Estimated by a model fitted to DFT

Within ML-HSE06, Al replacing B paired with W replacing B in c-boron nitride is found to have a binding energy (Al_{B} (q = 0) + W_{B} (q = -1) -> (Al_{B}–W_{B}) (q = -1), energy released on pairing) of 0.49 eV. Within estimated HSE06, Hf replacing Ga paired with interstitial Li in wurtzite gallium nitride is found to have a binding energy (Fermi level at the valence band maximum, energy released on pairing) of -0.39 eV. B replacing In paired with Si replacing In in bixbyite indium oxide was studied in estimated HSE06, where its binding energy (B_{In} (q = 0) + Si_{In} (q = +1) -> (B_{In}–Si_{In}) (q = +1), energy released on pairing) equals 0.52 eV. Within ML-predicted HSE06, Nb on Zr's site next to Ti on Zr's site in monoclinic ZrO2 (P21/c) is found to have a binding energy (neutral pair from neutral constituents, energy released on pairing) of 0.36 eV. Within ML-estimated HSE06, Se replacing O paired with a vacancy on the O sublattice in alpha-alumina is found to have a binding energy (Fermi level at the conduction band minimum, energy released on pairing) of 1.42 eV. Li replacing Ga paired with Lu replacing Ga in monoclinic gallium oxide was studied in estimated HSE06, where its binding energy (neutral pair from neutral constituents, energy released on pairing) equals 0.49 eV. A substitutional N atom paired with interstitial Co in diamond cubic silicon was studied in ML-predicted HSE06, where its binding energy (N_{Si} (q = -1) + Co_{i} (q = +1) -> (N_{Si}–Co_{i}) (q = 0), energy released on pairing) equals 1.57 eV. Within ML-estimated HSE06, Mg on Zr's site next to Si on Zr's site in HfZrO4 (Pc) (an ordered alloy) is found to have a binding energy (Mg_{Zr} (q = 0) + Si_{Zr} (q = +1) -> (Mg_{Zr}–Si_{Zr}) (q = +1), energy released on pairing) of 1.17 eV.